Rough figures, taken from calculations and perturbed at random

* monoclinic hafnium oxide, complex formed by a barium dopant on a hafnium site and a hydrogen interstitial: approximate HSE06 (remark: the host may rearrange around Ba_Hf–H_i(+1); the host may rearrange around Ba_Hf(0)) Eb for (Ba_Hf-H_i)^{+} from Ba_Hf^{0} + H_i^{+} (positive means attraction) 0.6 eV